According to ML-DFT (r2SCAN), TaNbCo in Cmm2 has a bulk modulus B_0 of 212 GPa.

At the ML-r2SCAN with hybrid band edges level, a-ZrO2 deposited on 1L WS2 (remark: a learned potential made the glass; this method failed a lab check) shows a conduction band offset (ZrO2 relative to WS2) of 1.41 eV.

According to ML-DFT (r2SCAN), TlIn3IF9 in P-1, No. 2 has an electronic contribution to the dielectric constant from r2SCAN of 3.02.

At the ML-HSE06 + spin-orbit coupling level, SiGe (Ge content 25%)/SiGe (Ge content 31.25%) on Si0.75Ge0.25(001) (remark: this method failed a lab check) shows a valence band lineup (Si0.75Ge0.25 measured from Si0.6875Ge0.3125) of -0.06 eV.

At the ML-r2SCAN with HSE06 band edges level, the Ti3SiC2/N-terminated diamond(111) metal-semiconductor junction (remark: this method failed a lab check) shows a barrier height Φ_Bn of 2.02 eV.

According to ML-DFT (r2SCAN), Zr5NiSb2 in Pm, No. 6 has a plasma frequency of 2.36 eV.

At the ML-r2SCAN+U level, DyGa(AsO4)2 in I-4m2, No. 119 shows an average electron effective mass of 0.38 m_0.

At the ML-DFT (r2SCAN) level, Sr3Tl2O6 in I4/mmm shows a m_h* of 1.08 m_0.

According to an ML model of a learned potential, a-Al0.5La0.29Ta0.13Si0.08O1.67 has a density ρ of 4.87 g/cm3.

According to ML-r2SCAN+rVV10, amorphous B49Si45Ni6 oxide (remark: a learned potential made the glass) has a formation energy relative to the pure elements of -2.74 eV/atom.

According to ML-DFT (r2SCAN), CuIn3Sb2Se2 in P-4m2, No. 115 (remark: without LO-TO splitting) has a top zone-centre optical mode of 193 cm-1.

According to ML-DFT (r2SCAN), C8H12N2O4S2Zn in P21, No. 4 has an orientation-averaged linear expansion coefficient α(300 K) of 20.2 ×10⁻⁶ K⁻¹.

According to ML-DFT (r2SCAN), RaNbSn15P16N8(0001) in R3m, No. 160 has a surface energy per unit area of 0.54 J/m^2.

At the ML-r2SCAN+rVV10 level, a Cu(110) contact to 1L InSe shows an ideal work of separation (unrelaxed) of 0.86 J/m^2.

At the ML-r2SCAN+D3 level, amorphous Ga14Sb5Te81 (remark: a learned potential made the glass) shows an energy of formation (E_form) of -0.04 eV/atom.

According to ML-DFT (r2SCAN), the amorphous SiO2/HfO2 interface modified by an oxide layer of 75 at.% Na and 25 at.% Dy on a cation basis (remark: a learned potential made the glass; this method failed a lab check; the HfO2 is largely crystalline) has a gate threshold voltage shift of -1.351 V.

According to ML-hybrid DFT (HSE06), Ga7Si3H7S21 in P21/c, No. 14 has a predicted band gap of 3.60 eV.

At the ML-r2SCAN+rVV10 level, the P-3m1 Nd2O2Se(01-11)/R-3m RbErS2(0001) interface (remark: this method failed a lab check) shows an ideal work of separation of 0.19 J/m^2.

According to ML-r2SCAN+rVV10, Rb2BeBr4 in P21/m, No. 11 has an E_form of -1.72 eV/atom.

At the ML-r2SCAN+rVV10 level, Sb and Mg on each other's sites in Mg4Sb3 in P6mm (charge: 0) shows an E_f (close antisite pair) of 2.34 eV.

At the ML-DFT (r2SCAN) level, ZrFeBi in I4/mmm, No. 139 shows a shear modulus μ of 36.4 GPa.

At the ML-r2SCAN with HSE06's shift level, amorphous silicon aluminum oxynitride (Si0.81Al0.19O1.607N0.199) (remark: a learned potential made the glass; this method failed a lab check) shows a predicted E_Tauc of 6.31 eV.

According to ML-hybrid DFT (HSE06), Zn4TeSO6F4 in Cmmm, No. 65 has a high-frequency relative permittivity of 3.05.

According to ML-r2SCAN+rVV10 on a learned potential's paths, interstitial bismuth (Bi_{i}) diffusion in Bi2Te2Se in R-3m, No. 166 (ion charge: 3, path: the easiest) has a migration barrier E_m of 1.12 eV.

At the ML-r2SCAN+rVV10 level, Ba2SnO5(011) in C2/c, No. 15 shows an ionisation energy of 4.06 eV.

According to ML-DFT (r2SCAN), LaMnGeO5(001) in C2/c, No. 15 has an ionisation energy of 5.57 eV.

According to ML-r2SCAN+U and HSE06, Ce8Pt2HfO20 in C2 has a total (electronic + ionic) dielectric constant of 26.5.

At the ML-r2SCAN and r2SCAN+rVV10 level, RbMg2BiTe in P2/m, No. 10 shows a total (electronic + ionic) dielectric constant of 10.4.

According to ML-r2SCAN+rVV10, MgHfCoRh in F-43m has a bulk modulus B_0 of 140 GPa.

At the ML-DFT (r2SCAN) level, amorphous silicon magnesium oxynitride (Si0.93Mg0.07O1.241N0.459) (remark: a learned potential made the glass) shows an energy of formation (E_form) of -2.31 eV/atom.

According to ML-DFT (r2SCAN), Ta0.85B0.15 amorphous alloy (remark: a learned potential made the glass) has a density ρ of 15.47 g/cm3.

According to an ML model of a dielectric-dependent hybrid + spin-orbit coupling, β-Al1.25In0.25Ga0.5O3/β-(Al0.75Lu0.25)2O3 on β-Ga2O3(001) (remark: this method failed a lab check) has a conduction band lineup (β-Al1.5Lu0.5O3 measured from β-Al1.25In0.25Ga0.5O3) of 1.11 eV.